Mn<sub>3</sub>F<sub>10</sub> (R3c, No. 161) | ML-r2SCAN+U | electron band mass 5.0 mₑ
Sc36Zn9Si2Ag (P4/mmm) | ML-r²SCAN | plasma frequency ω<sub>p</sub> 1.44 eV
K<sub>2</sub>Rb<sub>2</sub>MgInPt<sub>4</sub> (P4/mmm, No. 123) | ML-r2SCAN+rVV10 | bulk modulus B 26.8 GPa
glassy In<sub>19</sub>Nb<sub>6</sub>Se<sub>12</sub>Te<sub>63</sub> | ML-r2SCAN+rVV10 (remark: a learned potential made the glass) | formation energy per atom (E<sub>form</sub>) -0.21 eV atom⁻¹
Na<sub>4</sub>Ga<sub>3</sub>Mn<sub>3</sub>O<sub>12</sub>I (Imm2, No. 44) | ML-r²SCAN (remark: without LO-TO splitting) | maximum zone-center phonon frequency (no LO-TO splitting) 760 1/cm
Li9GdTe6 (I4/m) | ML-r2SCAN+rVV10 (remark: without LO-TO splitting) | maximum zone-center phonon frequency (no LO-TO splitting) 378 1/cm
CoBi (P2<sub>1</sub>3, No. 198) | ML-r²SCAN | α<sub>V</sub>/3 at 300 K 20.8 10⁻⁶/K
Sr4Tc2PbO11 (Pm) | ML-r²SCAN | bulk modulus B 102 GPa
Ti<sub>7</sub>O<sub>6</sub>N<sub>3</sub> (P-31m, No. 162) | ML-HSE | predicted band gap 0.00 eV
LaAl<sub>x</sub>Sc<sub>1−x</sub>O<sub>3</sub> (x = 0.75)/NaTa<sub>x</sub>Nb<sub>1−x</sub>O<sub>3</sub> (x = 0.5), (001) orientation, at the in-plane lattice constant of LaScO<sub>3</sub> | an ML model of a dielectric-dependent hybrid+SOC (remark: this method failed a lab check) | hole barrier from LaAl<sub>0.75</sub>Sc<sub>0.25</sub>O<sub>3</sub> into NaTa<sub>0.5</sub>Nb<sub>0.5</sub>O<sub>3</sub> -0.13 eV
Cs2Cu3O4 (C2/m) | ML-r2SCANh | predicted band gap 1.79 eV
BaNiO2 (P63/mmc) | ML-HSE | high-frequency dielectric constant 4.27
Pt<sub>3</sub>La<sub>3</sub>Bi<sub>4</sub> (P3, No. 143), (0001) surface plane | ML-r2SCAN+rVV10 | workfunction 3.86 eV
Pt<sub>5</sub>GaP (P4/mmm, No. 123) | ML-HSE | predicted band gap 0.00 eV
1L SnSe/TaSe<sub>2</sub> interface | ML-r2SCAN+rVV10 | ideal work of separation (unrelaxed) 0.42 J m-2
Ga<sub>3</sub>S<sub>4</sub> (P2<sub>1</sub>/c, No. 14), Ga antisite on the S site | ML-HSE (remark: further charges may be stable) | transition level ε(0/+) measured from the VBM 1.67 eV